Machine-learning estimates, not calculations

Fm-3m Th(110) on I41md NbP(101) was studied in estimated r²SCAN+rVV10, where its work of separation equals 3.44 J/m².
Within estimated r²SCAN+rVV10, palmierite-type Ba3P2O8(01-15) on top of tetragonal BaO2(110) is found to have a work of separation of 0.73 J/m².
hexagonal YGa2(0001) on top of TiSi2(001) [Fddd] was studied in estimated r²SCAN+rVV10, where its work of separation equals 2.51 J/m².
Im-3m Fe(110) on Ccce AuSn4(010) was studied in estimated r²SCAN+rVV10, where its work of separation equals 2.78 J/m².
Within estimated r²SCAN+rVV10, the interface between Pt(111) and LaInO3(010) (remark: this method failed a lab check: a work of adhesion's change between two substrates) is found to have a work of separation of 1.99 J/m².
orthorhombic Hf3AlN(021) on top of cubic LaMg(110) was studied in estimated r²SCAN+rVV10, where its work of separation equals 2.5 J/m².
Within estimated r²SCAN+rVV10, P-6m2 WC(11-20) on P4/mcc NbTe4(100) is found to have a work of separation of 1.55 J/m².
orthorhombic perovskite BaTiO3(010) on top of orthorhombic SiSe2(010) was studied in estimated r²SCAN+rVV10, where its work of separation equals 0.3 J/m².
Within estimated r²SCAN+rVV10, cubic InP(110) on top of tetragonal CuGaS2(101) is found to have a work of separation of 0.91 J/m².
Within estimated r²SCAN+rVV10, P63/mmc NiSb(10-11) on Fm-3m Ag(100) is found to have a work of separation of 2.21 J/m².
Within estimated r²SCAN+rVV10, rhombohedral HgIn(11-20) on top of MoSi2-type OsAl2(001) (remark: this method failed a lab check: work of separation) is found to have a work of separation of 1.64 J/m².
tetragonal CdZnTe2(001) [zincblende (100)] on top of tetragonal AgLaOS(001) was studied in estimated r²SCAN+rVV10, where its work of separation equals 1.11 J/m².
Within estimated r²SCAN+rVV10, CsCl-type ErMg(110) on top of hexagonal Pt2Ge(10-10) is found to have a work of separation of 3.94 J/m².
Within estimated r²SCAN+rVV10, perovskite Ti3AlN(100) on top of cubic InAs(100) (remark: this method failed a lab check: work of separation) is found to have a work of separation of 2.59 J/m².
Within estimated r²SCAN+rVV10, hexagonal Ru(0001) on top of cubic HfO2(111) (remark: this method failed a lab check: work of separation) is found to have a work of separation of 1.41 J/m².
Within estimated r²SCAN+rVV10, P6322 Ni3N(0001) on Fm-3m Co2FeAl(111) is found to have a work of separation of 4.13 J/m².
Within estimated r²SCAN+rVV10, trigonal Ge2As2Te5(0001) on top of cubic Na2S(111) is found to have a work of separation of 0.26 J/m².
Within estimated r²SCAN+rVV10, hexagonal Ti2AlC(0001) on top of t-HfO2(001) (remark: this method failed a lab check: work of separation) is found to have a work of separation of 2.86 J/m².
Within estimated r²SCAN+rVV10, tetragonal CuAl2(101) on top of bct In(110) is found to have a work of separation of 1.45 J/m².
CaF2-type NiSi2(111) on top of CsCl-type HoMg(100) was studied in estimated r²SCAN+rVV10, where its work of separation equals 3.12 J/m².
orthorhombic NbB(111) on top of cubic TaC(100) was studied in estimated r²SCAN+rVV10, where its work of separation equals 3.06 J/m².
the interface between Cu(111) and IrSi(011) was studied in estimated r²SCAN+rVV10 (remark: this method has passed no lab check, and failed one on pairs that react), where its work of separation equals 3.15 J/m².
P63/mcm Ti5Si3(0001) on Pm-3m RuAl(111) was studied in estimated r²SCAN+rVV10, where its work of separation equals 6.16 J/m².
hexagonal AlB2(0001) on top of rhombohedral RbSmO2(0001) was studied in estimated r²SCAN+rVV10 (remark: this method failed a lab check: work of separation), where its work of separation equals 0.54 J/m².
Within estimated r²SCAN+rVV10, cubic BaTe(100) on top of tetragonal Cu2ZnSnSe4(100) is found to have a work of separation of 0.42 J/m².
P42/mnm MoO2(100) on P4mm BaTiO3(100) was studied in estimated r²SCAN+rVV10 (remark: this method failed a lab check: work of separation), where its work of separation equals 1.03 J/m².
Within estimated r²SCAN+rVV10, hexagonal Hf2S(0001) on top of hexagonal SrAg5(10-10) is found to have a work of separation of 2.67 J/m².
Within estimated r²SCAN+rVV10, body-centered cubic V(110) on top of rhombohedral TlErS2(0001) (remark: this method failed a lab check: work of separation) is found to have a work of separation of 0.95 J/m².
tetragonal CuAl2(110) on top of orthorhombic RuB2(001) was studied in estimated r²SCAN+rVV10, where its work of separation equals 3.75 J/m².
pyrochlore-type La2Zr2O7(110) on top of orthorhombic BaNb2O6(010) was studied in estimated r²SCAN+rVV10, where its work of separation equals 0.81 J/m².
cubic Nb3Pt(100) on top of monoclinic La2SiO5(100) was studied in estimated r²SCAN+rVV10 (remark: this method failed a lab check: work of separation), where its work of separation equals 2.02 J/m².
Within estimated r²SCAN+rVV10, tetragonal CuInS2(110) on top of orthorhombic perovskite NdScO3(100) is found to have a work of separation of 1.15 J/m².